According to ML-r2SCAN+rVV10 with HSE06 band edges, Cu₃Al(001) on top of MgO(100) (remark: this method failed a lab check) has a ΦBn of 3.35 eV.